Surrogate-model predictions for known or invented materials (not calculations)

With ML-r2SCAN+rVV10, we obtain for cubic Cu3NpS4 (P-43m) a transverse sound velocity of 1.94 km s⁻¹.
With ML-DFT-r2SCAN, we obtain for monoclinic Ca2YGaO5 (C2/m) a transverse sound velocity of 3.51 km s⁻¹.
Calculations on hexagonal Au3Pb2S2 (P6_322) with ML-DFT-r2SCAN yield a transverse sound velocity of 1.129 km s⁻¹.
Calculations on orthorhombic BaMg5Sn2 (Immm) with ML-DFT-r2SCAN yield a transverse sound velocity of 2.80 km s⁻¹.
With ML-DFT-r2SCAN, we obtain for Sr3Mg3Sn2Bi24 (P4/mmm) a transverse sound velocity of 1.038 km s⁻¹.
Calculations on tetragonal VNi6Sc (P4/mmm) with ML-DFT-r2SCAN yield a transverse sound velocity of 3.48 km s⁻¹.
Calculations on tetragonal Tm2CoAl8 (P4/mmm) with ML-DFT-r2SCAN yield a transverse sound velocity of 3.88 km s⁻¹.
With ML-DFT-r2SCAN, we obtain for triclinic SrNbSb2OsO10 (P-1) a transverse sound velocity of 2.91 km s⁻¹.